{"compound": "Na1 Rb1 Se1 (100) surface", "space_group": "F222", "method": "ML-r2SCAN+rVV10", "ionization energy [eV]": 3.38}
{"compound": "Ba2 Ca1 Ce3 La2 O12 (100) surface", "space_group": "Amm2", "method": "ML-r2SCAN", "ionization energy [eV]": 4.30}
{"compound": "K1 Lu1 O6 Ti2 (010) surface", "space_group": "Pmc2₁", "method": "ML-r2SCAN", "ionization energy [eV]": 6.09}
{"compound": "Ga1 In1 Mg1 O4 (103) surface", "space_group": "I4̄", "method": "ML-r2SCAN", "ionization energy [eV]": 6.40}
{"compound": "ordered AgGeSbTe₂.₅S₀.₅ (010) surface", "space_group": "Pc", "method": "ML-r2SCAN", "ionization energy [eV]": 4.95}
{"compound": "KGe2N3", "space_group": "Cmc21", "system": "(110) surface", "method": "ML-r2SCAN+rVV10", "ionization energy [eV]": 3.79}
{"compound": "Br6 Cl3 Cs3 In2 (0001) surface", "space_group": "P3̄m1", "method": "ML-r2SCAN+rVV10", "ionization energy [eV]": 6.75}
{"compound": "Ga2 Mg1 N4 Si1 (101) surface", "space_group": "I4̄2m", "method": "ML-r2SCAN", "ionization energy [eV]": 4.92}